Estimates for ideal, clean interfaces

When Fm-3m MgS(100) on R-3m CuAlO2(01-12) is calculated with surrogate r²SCAN+rVV10, the separation work is 0.6 J/m^2.
When InGaO3(0001) [P6_3/mmc] on top of MgNb2O6(100) [Pbcn] is calculated with surrogate r²SCAN+rVV10, the separation work is 0.9 J/m^2.
We ran surrogate r²SCAN+rVV10 on TbHg(100) [Pm-3m] on top of Li3P(0001) [P6_3/mmc] (remark: this method failed a lab check: work of separation) and found that its separation work is 1.3 J/m^2.
We ran surrogate r²SCAN+rVV10 on SiO2(0001) (quartz type) covered by Cu(001) (remark: this method failed a lab check: a work of adhesion's change between two substrates) and found that its ideal work of separation (W_sep) is 0.4 J/m^2.
We ran surrogate r²SCAN+rVV10 on BaO2(001) [I4/mmm] on top of Cu3NbS4(110) [P-43m] and found that its separation work is 0.6 J/m^2.
When P6/mmm TiB2(0001) on P6/mmm HfB2(0001) is calculated with surrogate r²SCAN+rVV10, the separation work is 8.7 J/m^2.
We ran surrogate r²SCAN+rVV10 on aluminium diboride-structured YB2(10−11) covered by CuAu(101) (remark: this method has passed no lab check, and failed one on pairs that react) and found that its ideal work of separation (W_sep) is 2.8 J/m^2.
When PdAs2(100) [Pa-3] on top of Na(100) [Im-3m] is calculated with surrogate r²SCAN+rVV10, the separation work is 1.5 J/m^2.
We ran surrogate r²SCAN+rVV10 on Ti5Si3(10-10) [P6_3/mcm] on top of Cr(110) [Im-3m] and found that its separation work is 4.2 J/m^2.
We ran surrogate r²SCAN+rVV10 on R-3m RbTmO2(0001) on P63/mmc InGaO3(0001) and found that its separation work is 1.1 J/m^2.
When C2/m CoGe(100) on Pbcn MgNb2O6(110) is calculated with surrogate r²SCAN+rVV10 (remark: this method failed a lab check: work of separation), the separation work is 1 J/m^2.
When I4/mcm Mo2B(101) on P42/mnm TaO2(101) is calculated with surrogate r²SCAN+rVV10, the separation work is 3.3 J/m^2.
We ran surrogate r²SCAN+rVV10 on Ir(111) on MgO(001) (rock salt structure) (remark: this method failed a lab check: a work of adhesion's change between two substrates) and found that its ideal work of separation (W_sep) is 1 J/m^2.
We ran surrogate r²SCAN+rVV10 on C2/c BiO2(100) on Pnna BiNbO4(010) and found that its separation work is 1.8 J/m^2.
When TaNi3(001) [Pmmn] on top of Ca3VN3(001) [Cmcm] is calculated with surrogate r²SCAN+rVV10 (remark: this method failed a lab check: work of separation), the separation work is 2.5 J/m^2.
We ran surrogate r²SCAN+rVV10 on ZrSiS(001) [P4/nmm] on top of TbAs(100) [Fm-3m] and found that its separation work is 0.6 J/m^2.
We ran surrogate r²SCAN+rVV10 on PdHg(101) [P4/mmm] on top of Mo(100) [Im-3m] and found that its separation work is 3.2 J/m^2.
We ran surrogate r²SCAN+rVV10 on R-3m PdCoO2(0001) on P63/mmc Ru(10-11) and found that its separation work is 5.7 J/m^2.
We ran surrogate r²SCAN+rVV10 on P21/c Co2Al9(101) on P63mc AlN(0001)B (remark: this method failed a lab check: work of separation) and found that its separation work is 3 J/m^2.
We ran surrogate r²SCAN+rVV10 on Ag(111) [Fm-3m] on top of Cs2P3(001) [Fmmm] (remark: this method failed a lab check: work of separation) and found that its separation work is 0.3 J/m^2.
We ran surrogate r²SCAN+rVV10 on Co2AlSi2(0001) [P-3m1] on top of MoS2(0001) [P6_3/mmc] (remark: this method failed a lab check: work of separation) and found that its separation work is 0.4 J/m^2.
When I4/mmm Ba4Sb2O(001) on Pnnm InS(100) is calculated with surrogate r²SCAN+rVV10, the separation work is 0.9 J/m^2.
When TiSb2(101) [I4/mcm] on top of CaO(100) [Fm-3m] is calculated with surrogate r²SCAN+rVV10 (remark: this method failed a lab check: work of separation), the separation work is 0.8 J/m^2.
When NiMnSb(110) [F-43m] on top of MgB2(10-10) [P6/mmm] is calculated with surrogate r²SCAN+rVV10, the separation work is 2.9 J/m^2.
When BaPd(010) [Cmcm] on top of GaP(110) [F-43m] is calculated with surrogate r²SCAN+rVV10 (remark: this method failed a lab check: work of separation), the separation work is 0.9 J/m^2.
We ran surrogate r²SCAN+rVV10 on BaB2Se6(001) [Cmce] on top of AlGaAs2(100) [P-4m2] [zincblende (110)] and found that its separation work is 0.3 J/m^2.
When YCu5(11-21) [P6/mmm] on top of Dy(10-11) [P6_3/mmc] is calculated with surrogate r²SCAN+rVV10, the separation work is 2.7 J/m^2.
When P6/mmm LaGa2(10-11) on P-4m2 InGaAs2(100) [zincblende (110)] is calculated with surrogate r²SCAN+rVV10 (remark: this method failed a lab check: work of separation), the separation work is 1.5 J/m^2.
When Pa-3 CuS2(110) on Pm-3m KMgF3(110) is calculated with surrogate r²SCAN+rVV10 (remark: this method failed a lab check: work of separation), the separation work is 0.6 J/m^2.
We ran surrogate r²SCAN+rVV10 on Pm-3m BaMoO3(110) on Fd-3m LaPt2(110) and found that its separation work is 1.9 J/m^2.
When TiIr3(111) [Pm-3m] on top of LaSb(100) [Fm-3m] is calculated with surrogate r²SCAN+rVV10, the separation work is 2.6 J/m^2.
We ran surrogate r²SCAN+rVV10 on P63/mmc NiAs(10-10) on Pnma Li3PO4(100) (remark: this method failed a lab check: work of separation) and found that its separation work is 0.3 J/m^2.